Estimates for ideal, clean interfaces

ML-estimated r2SCAN+rVV10 run on Pa(110) on a Ba3As2O8(01-12) substrate (remark: this method failed a lab check: work of separation) finished: work of separation = 1.4 J/m²
ML-estimated r2SCAN+rVV10 run on Fm-3m SnF3(110) on Fm-3m NaI(110) finished: work of separation = 0.26 J/m²
ML-estimated r2SCAN+rVV10 run on P63/mmc Ti3Al(0001) on P-6m2 GaSe(0001) (remark: this method failed a lab check: work of separation) finished: work of separation = 1.24 J/m²
ML-estimated r2SCAN+rVV10 run on Fe(110) on a Mo2C(101) substrate finished: work of separation = 4.27 J/m²
ML-estimated r2SCAN+rVV10 run on BaMoO4(001) on a Bi2SiO5(100) substrate finished: work of separation = 0.9 J/m²
ML-estimated r2SCAN+rVV10 run on Bi2Te2Se(0001) on a SnSb2Te4(0001) substrate finished: work of separation = 0.3 J/m²
ML-estimated r2SCAN+rVV10 run on PaIr3(111) on a TaN(10-11) (P-6m2) substrate finished: work of separation = 4.59 J/m²
ML-estimated r2SCAN+rVV10 run on TiSi2(010) (Cmcm) on a TaVO5(100) substrate (remark: this method failed a lab check: work of separation) finished: work of separation = 1.06 J/m²
ML-estimated r2SCAN+rVV10 run on Hf5Si3(0001) on an InSe(0001) (P6_3/mmc) substrate (remark: this method failed a lab check: work of separation) finished: work of separation = 2.29 J/m²
ML-estimated r2SCAN+rVV10 run on Ni2Ge(101) on a Cu(111) substrate finished: work of separation = 3.06 J/m²
ML-estimated r2SCAN+rVV10 run on Pnma SrZnO2(100) on P-3m1 ZrSe2(0001) finished: work of separation = 0.33 J/m²
ML-estimated r2SCAN+rVV10 run on NdCd(110) on a Cu3Sn(100) substrate finished: work of separation = 2.1 J/m²
ML-estimated r2SCAN+rVV10 run on Ti2O3(11-20) on a MgH2(100) substrate (remark: this method failed a lab check: work of separation) finished: work of separation = 2.17 J/m²
ML-estimated r2SCAN+rVV10 run on CsN3(110) on a SnSe2(0001) substrate finished: work of separation = 0.15 J/m²
ML-estimated r2SCAN+rVV10 run on Fm-3m Rb2O(100) on Fm-3m Li3Sb(100) finished: work of separation = 1.34 J/m²
ML-estimated r2SCAN+rVV10 run on ScGe2(021) on a LaPt2(110) substrate finished: work of separation = 2.83 J/m²
ML-estimated r2SCAN+rVV10 run on CuAu(101) on top of CoSi2(111) (remark: this method has passed no lab check, and failed one on pairs that react) finished: work of separation = 2.84 J/m²
ML-estimated r2SCAN+rVV10 run on Sn(101) on a MnPt(110) substrate finished: work of separation = 2.42 J/m²
ML-estimated r2SCAN+rVV10 run on CoSi2(110) on an AuSn(0001) substrate finished: work of separation = 2.25 J/m²
ML-estimated r2SCAN+rVV10 run on BaMoO3(100) on an AgCuS(010) substrate (remark: this method failed a lab check: work of separation) finished: work of separation = 0.99 J/m²
ML-estimated r2SCAN+rVV10 run on Pbca PdSe2(001) on P4/nmm SnO(001) finished: work of separation = 0.35 J/m²
ML-estimated r2SCAN+rVV10 run on TaSi2(0001) on an As2O5(110) substrate (remark: this method failed a lab check: work of separation) finished: work of separation = 2.96 J/m²
ML-estimated r2SCAN+rVV10 run on Sc(0001) on top of YF3(111) (remark: this method failed a lab check: a work of adhesion's change between two substrates) finished: work of separation = 1.22 J/m²
ML-estimated r2SCAN+rVV10 run on TaS2(0001) on an ErAs(100) substrate finished: work of separation = 0.96 J/m²